Wherever a method is named below, the value is a machine-learned estimate of what it would give, not a calculation or measurement. Some random noise has been added.

In surrogate r2SCAN meta-GGA, the segregation energy associated with one silver atom in an interstitial position at the boundary between silicon (100) and a film of zirconium digermanide (remark: an idealized interface) is about -1.6 eV.
The segregation energy (dopant energy at the best interface site minus that inside the semiconductor) for the zinc interstitial sitting between the RhBi film and the silicon (100) surface (remark: an idealized interface), according to surrogate r2SCAN meta-GGA, is -1.9 eV.
The surrogate r2SCAN meta-GGA prediction for the interfacial segregation energy of the boron interstitial at the junction of amorphous Hf0.6Mg0.4O1.6 and silicon (100) (remark: an idealized interface; a learned potential made the glass) is -1.7 eV.
As for the C_Ge substitutional defect where Ti5Ge3 (Mn5Si3 type) meets germanium (100) (remark: an idealized interface), the bulk-to-interface segregation energy with surrogate r2SCAN meta-GGA comes out at about -3.12 eV.
For a single carbon atom replacing Si at the interface between Sr5Si3 (relaxed from COD 8101453) and SiGe (100) (remark: an idealized interface), the best-site segregation energy expected from surrogate r2SCAN meta-GGA is -0.4 eV.
